Machine-learning estimates for known or invented materials (not first-principles results):

Crystal; Space group; Case; Functional; Remark; Result
Au3Mg/amorphous Al2O3; -; -; ML-r²SCAN; "a learned potential made the glass; this method failed a lab check"; effective workfunction Φ_eff 4.15 eV
chalcopyrite zinc germanium dinitride(1 1 0) slab; -; from the bulk band edges; ML-r²SCAN; -; E_vac − E_VBM 6.20 eV
Na5MoO4As; Cmcm, #63; -; ML-r²SCAN; -; conduction-band effective mass 3.6 m_0
Ba7Zr(BO3)6; P1; Ba and Zr on each other's sites, charge: 0; ML-r²SCAN; -; defect formation energy E_form of a closely spaced antisite pair 2.12 eV
GdNdH2O2(2 0 1) slab; P4/nmm, #129; -; ML-r²SCAN; 4f levels left out; E_vac − E_VBM 5.17 eV
MnGe53; F-43m; -; ML-r²SCAN; -; resistivity ρ at 300 K 48 micro-ohm cm
MoTeSe; P-3m1, #164; Cl substitutional on Se, defect formation energy minimized over growth conditions; ML-r2SCAN with HSE06 band edges; further charges may be stable; defect formation energy with EF halfway between the VBM and CBM 0.98 eV
GdZr6WO16; I-4m2, #119; -; ML-r²SCAN; -; bulk modulus 195 GPa
CdGa6Cu2GeSe3S2; P312, #149; Te substitutional on Ge; ML-r2SCAN with HSE06 band edges; further charges may be stable; ε(0/+1) − Ev 0.95 eV
amorphous SiO2/HfO2 with an oxide layer of 75% Gd and 25% Zr; -; -; ML-r²SCAN; "a learned potential made the glass; this method failed a lab check; the HfO2 is largely crystalline"; threshold-voltage change (ΔVTH) -0.352 V
amorphous In59Mo41 oxide; -; -; ML-r²SCAN; a learned potential made the glass; DC dielectric constant 15.2
Mg6ZrTi2Fe3Co36; P3, #143; -; ML-r²SCAN; -; average linear thermal expansion coefficient at 300 K 12.0 ×10⁻⁶ K⁻¹